These calculated values have been blurred a little, so none is exact.

Density functional theory with approximate DFT-r2SCAN puts the migration barrier within the (0 0 1) plane for V_{Be}-mediated Ca_{Be} diffusion in wurtzite BeO (doubly negative) at about 2.64 eV.
Property: E_mig along [1 2 -1]; system: Ti migration by the interstitial mechanism in LaAlO3 (R-3c, rhombohedral, charge +2) (remark: At the highest saddle the closed shell isn't the lowest electronic state; If the spin changes on the way, to 2 unpaired electrons, the barrier in r2SCAN could be as low as 0.64 eV; If the spin changes on the way, to 2 unpaired electrons, the barrier in HSE06 could be as low as 0.59 eV); approximate DFT-r2SCAN value: about 1.20 eV.
For reference, the approximate DFT-r2SCAN migration barrier for 3D diffusion for O interstitial migration in bcc W is about 0.3 eV.
Here the migration barrier for 3D diffusion for N interstitial migration in zircon-type HfSiO4 (triply positive) is given by approximate DFT-r2SCAN as about 2.45 eV.
The approximate DFT-HSE06 result for the migration barrier for 3D diffusion of Pt interstitial migration in zinc-blende InP (net charge 0) is 1.32 eV.
Using approximate DFT-r2SCAN, we find that the E_mig along [0 1 1] for V_{Ti}-mediated Mn_{Ti} diffusion in C54 TiSi2 is about 4.08 eV.
The short answer is that the approximate DFT-r2SCAN migration barrier within the (0 0 1) plane for Zr interstitial migration in wurtzite GaN (doubly positive) is 1.8 eV.
Approximate DFT-HSE06 puts the migration barrier within the (1 0 0) plane for V_{O}-mediated F_{O} diffusion in monoclinic ZrO2 (singly positive) at 2.87 eV.
